Estimated by a model fitted to DFT

[ML-r2SCAN+rVV10] Pm-3n Nb3Au(100) on Pm-3m YMg(110): work of separation W_sep = 2.87 J m-2